None of the values below was calculated or measured; each is a machine-learned estimate of what the named method would yield. Some random noise has been added.

At the estimated r2SCAN level, the segregation energy (final minus initial energy as the dopant leaves the semiconductor interior for the best interface site) for one Cl atom in an interstitial position in the interfacial region of ZrW2/Si(001) (remark: an idealized interface) is -4.1 eV.
The bulk-to-interface segregation energy for an interstitial vanadium atom at an interface site in the amorphous SiO1.22N0.52/Si(001) stack (remark: an idealized interface; a learned potential made the glass), according to estimated r2SCAN, is about -0.2 eV.
Property: neutral-pair binding energy (positive when the pair is more stable than its separate neutral parts); system: the 1NN complex of substitutional Bi with the Te-on-Si substitution in silicon; estimated HSE06 value: 0.1 eV.
The estimated r2SCAN prediction for the work of adhesion (energy per area to part the interface into relaxed surfaces, leaving the impurity where the energy is lower) of the Os(0001)/Ni2Si(210) (Co2Si structure) interface with H at an areal density of 10.5 nm^-2 (remark: not checked against measurements) is 2.5 J/m².
The estimated HSE06 data give the binding energy (neutral pair relative to its separate neutral parts, positive if bound) for a single Pd interstitial and Au at a site normally held by Ge side by side in Ge (Fd-3m) as 1.12 eV.
Evaluating the neutral-pair binding energy (positive when the pair is more stable than its separate neutral parts) for the nearest-neighbour configuration of a single Pd atom replacing Si and Ta occupying one Si site in Si (Fd-3m) with estimated HSE06 gives 1.8 eV.
